Task: estimate the ML-r²SCAN result for the (013) facet of ordered SrGe0.5Si0.5 (Amm2).
Answer: surface energy γ 0.63 J/m2

Q: What does ML-r²SCAN+rVV10 give for CuK4S8 (F-43m)?
A: The G-modulus is 9.2 GPa.

Task: estimate the ML-r²SCAN result for paired Al-on-Sc and Sc-on-Al antisites in ordered Sc0.125Al0.875N (Cm) (charge: 0).
Answer: close anti-site pair energy -0.69 eV

Q: What does ML-r²SCAN give for Bi3TeO7 (C2221)?
A: The estimated energy band gap is 0.00 eV.

Q: What does ML-r²SCAN give for Mg3InSe (Pm-3m)?
A: The G-modulus is 15.2 GPa.

Task: estimate the ML-r²SCAN+U result for MgLuTaO5 (P-1).
Answer: estimated energy band gap 4.43 eV

Task: estimate the ML-r²SCAN+rVV10 with HSE06 band edges result for Nb substituting for Mo (Nb(Mo)) in molybdenum ditelluride (P63/mmc) (remark: further charges may be stable).
Answer: charge-state transition level (0/-1) referenced to the VBM 0.15 eV

Q: What does ML-r²SCAN give for dysprosium hafnium oxide (Dy2HfO5) (C2/c) (at T = 300 K)?
A: The isotope-pure lattice thermal conductivity (LTC) is 3.19 W/mK.

Task: estimate the ML-r²SCAN result for a MgAu/a-HfO2 gate stack (remark: a learned potential made the glass; this method failed a lab check).
Answer: effective work function of the metal on the dielectric 3.53 eV

Q: What does ML-HSE give for TiHSe (P-6m2)?
A: The estimated energy band gap is 0.00 eV.

Task: estimate the ML-r²SCAN+U result for Bi4Cu3V2O14 (P-1) (remark: without LO-TO splitting).
Answer: maximum zone-center phonon frequency (no LO-TO splitting) 899 1/cm

Task: estimate the ML-DD-RSH-CAM result for a Rb vacancy (V(Rb)) in potassium rubidium indium phosphide (K2RbInP2) (Cmce) (remark: further charges may be stable).
Answer: charge-state transition level (0/-1) referenced to the VBM 0.38 eV

Task: estimate the ML-r²SCAN+rVV10 with HSE06 band edges result for the C(100) (Fd-3m)/CuInS2(110) (I-42d) interface.
Answer: ΔE_v (C relative to CuInS2) -0.13 eV

Task: estimate the ML-r²SCAN+rVV10 result for monolayer BiOCl on Cu(100).
Answer: unrelaxed work of separation W_sep 0.47 J/m2

Q: What does ML-r²SCAN, quasi-harmonic to first order give for potassium magnesium bismuth antimonide (K2Mg2BiSb) (P4mm)?
A: The α_V/3 at room temperature (r2SCAN) is 20.9 ppm/°C.

Task: estimate the ML-r²SCAN result for the (10-10) surface of LaAl3C3 (P63/mmc).
Answer: IP 3.52 eV

Q: What does ML-r²SCAN give for lanthanum silver gold silicide (La2AgAu3Si4) (P-4m2)?
A: The formation energy is -0.62 eV per atom.

Q: What does ML-r²SCAN give for barium beryllium oxide (BaBeO2) (Fmmm)?
A: The m_e* is 0.64 m0.

Q: What does ML-GW (G0W0 from r²SCAN) give for KAgNpS3 (Cmcm)?
A: The estimated energy band gap is 1.85 eV.

Task: estimate the ML-r²SCAN result for ordered ScGa0.5Al0.5 (Fm-3m).
Answer: formation energy -0.53 eV per atom

Task: estimate the ML-r²SCAN result for SrCa2Mg3BiP3 (P31m).
Answer: isotropic average of the lattice thermal conductivity tensor at room temperature without isotopic disorder (phonon Boltzmann equation, r2SCAN meta-GGA) 3.06 W/mK

Q: What does ML-HSE06 on a learned potential's paths give for Ag diffusion via vacancies in sodium silver phosphide (Na3Ag3P2) (R-3m) (ion charge: 3, path: the easiest)?
A: The diffusion barrier is 0.74 eV.

Task: estimate the ML-r²SCAN result for Ba5SrNiPdN6 (Pmc21).
Answer: bulk modulus B_0 60 GPa

Q: What does ML-r²SCANh give for ordered Cd0.5Mg0.5SiP2 (I-4)?
A: The static relative permittivity is 10.5.

Q: What does ML-r²SCAN+rVV10 give for CaI2(0001) (P-3m1) with a Ni2B(101) (I4/mcm) overlayer (remark: this method failed a lab check)?
A: The work of interfacial separation is 0.47 J/m2.

Task: estimate the ML-HSE result for amorphous Sr56Si34Sc10 oxynitride with 16% N (remark: a learned potential made the glass).
Answer: estimated band gap including tail states 3.80 eV

Q: What does an ML model of the study of adsorption in HSE06 (starting from r²SCAN's structures) give for the (20-21) facet of V4Ge2C3 (P63/mmc)?
A: The E_ads(N) from HSE06 is -0.56 eV.

Task: estimate the ML-r²SCAN+rVV10 with HSE06 band edges result for Na vacancy in Cs2NaLuCl6 (Pnnm) (in the growth that favours it most) (remark: further charges may be stable).
Answer: defect formation energy with E_F halfway between the VBM and CBM -0.45 eV

Q: What does an ML model of the study of adsorption in HSE06+D4 (starting from r²SCAN+rVV10's structures) give for the (103) surface of Al2SbTe4 (P4/nnc)?
A: The E_ads(S) from HSE06+D4 is -0.14 eV.

Q: What does ML-r²SCAN give for the (110) facet of CsCa3Pd(PO4)3 (C2/c)?
A: The IP is 4.16 eV.

Q: What does ML-HSE give for barium magnesium beryllium oxide (Ba2MgBeO4) (P-3c1)?
A: The estimated energy band gap is 4.47 eV.

Task: estimate the ML-r²SCAN result for Ir in Ti at 900 K.
Answer: ΔG_seg at grain boundaries -0.52 eV